Estimates from a network trained on simulations (not first-principles results).

Formula, Space group, Functional, Static k value
SrNbF7, P21/m, ML-r2SCAN0, 8.8
tetragonal potassium praseodymium oxide (KPrO₂), No. 141, ML-r2SCAN, 17.8
cubic gallium lead molybdenum oxide (GaPbMoO₆), No. 220, ML-r2SCAN+U and HSE06, 34.2
monoclinic zinc titanium oxide (ZnTi₅O₁₁), No. 14, ML-r2SCANh, 43.2